Within ML-r²SCAN with HSE06 band edges, rhodium replacing germanium in BeZnGe2As4 [#82] (growth conditions giving the lowest defect formation energy) (remark: further charges may be stable) is found to have an energy of defect formation with the Fermi level at the gap centre of 1.99 eV.
An interstitial hydrogen atom in BaGa2Ge2O8 [#14] (growth conditions giving the lowest defect formation energy) was studied in ML-r²SCAN with HSE06 band edges (remark: further charges may be stable), where its energy of defect formation with the Fermi level at the gap centre equals 0.20 eV.
Arsenic replacing selenium in CuBSe2 [#33] (growth conditions giving the lowest defect formation energy) was studied in ML-r²SCAN with HSE06 band edges (remark: further charges may be stable), where its energy of defect formation with the Fermi level at the gap centre equals 0.13 eV.
Within ML-r²SCAN with HSE06 band edges, silicon replacing arsenic in zircon-type HoAsO4 (growth conditions giving the lowest defect formation energy) (remark: further charges may be stable) is found to have an energy of defect formation with the Fermi level at the gap centre of 0.07 eV.
Within an ML model of the study of a defect (r²SCAN+rVV10, against HSE06's band edges), interstitial H in Li2GeTe2S [Cmc21] (remark: further charges may be stable) is found to have a defect formation energy at mid-gap under the most favorable growth conditions of 1.42 eV.
An interstitial fluorine atom in Ba3In2Sb4 [#58] was studied in an ML model of the study of a defect (r²SCAN+rVV10, against HSE06's band edges) (remark: further charges may be stable), where its defect formation energy at mid-gap under the most favorable growth conditions equals 0.90 eV.
Aluminum replacing magnesium in MgHgZn2S4 [#121] (growth conditions giving the lowest defect formation energy) was studied in ML-r²SCAN with HSE06 band edges (remark: further charges may be stable), where its energy of defect formation with the Fermi level at the gap centre equals -0.23 eV.
Within an ML model of the study of a defect (r²SCAN, against HSE06's band edges, with one trapped carrier's self-interaction removed), silicon replacing aluminum in AlP [#216] (remark: further charges may be stable) is found to have a defect formation energy at mid-gap under the most favorable growth conditions of -0.12 eV.
An interstitial hydrogen atom in Na3TcN3 [#14] was studied in an ML model of the study of a defect (r²SCAN, against HSE06's band edges) (remark: further charges may be stable), where its defect formation energy at mid-gap under the most favorable growth conditions equals 1.09 eV.
Phosphorus replacing selenium in K2Se2 [#189] (growth conditions giving the lowest defect formation energy) was studied in ML-r²SCAN+rVV10 with HSE06 band edges (remark: further charges may be stable), where its energy of defect formation with the Fermi level at the gap centre equals 2.44 eV.
A cerium-on-phosphorus antisite defect in TlCeP2S6 [#14] (growth conditions giving the lowest defect formation energy) was studied in ML-r²SCAN with HSE06 band edges (remark: further charges may be stable), where its energy of defect formation with the Fermi level at the gap centre equals 1.98 eV.
Within ML-r²SCAN with HSE06 band edges, sulfur replacing phosphorus in LaSi2P6 [#36] (growth conditions giving the lowest defect formation energy) (remark: further charges may be stable) is found to have an energy of defect formation with the Fermi level at the gap centre of 0.91 eV.
A vacant oxygen site in LiPbTl5O9 [#14] (growth conditions giving the lowest defect formation energy) was studied in ML-r²SCAN with HSE06 band edges (remark: further charges may be stable), where its energy of defect formation with the Fermi level at the gap centre equals -0.05 eV.
Within ML-r²SCAN+rVV10 with HSE06 band edges, a vacant rhenium site in Cs4Re6S13 [#15] (growth conditions giving the lowest defect formation energy) (remark: further charges may be stable) is found to have an energy of defect formation with the Fermi level at the gap centre of 2.62 eV.
Lithium replacing strontium in Sr4CaO5 [#87] (growth conditions giving the lowest defect formation energy) was studied in ML-r²SCAN with HSE06 band edges (remark: further charges may be stable), where its energy of defect formation with the Fermi level at the gap centre equals 0.13 eV.
Within an ML model of the study of a defect (r²SCAN, against HSE06's band edges), an interstitial bromine atom in SrSiO3 [#15] (remark: further charges may be stable) is found to have a defect formation energy at mid-gap under the most favorable growth conditions of 2.15 eV.